amorphous Ta0.64Hf0.21Bi0.15O2.245 was studied in ML-r2SCAN+rVV10 (remark: a learned potential made the glass), where its energy of formation ΔEf equals -2.99 eV atom⁻¹. the Ti-Co-Ni-Ru compound TiCo7Ni7Ru (Pnma) was studied in ML-r2SCAN, from the Fermi surface, where its average plasma frequency equals 3.48 eV.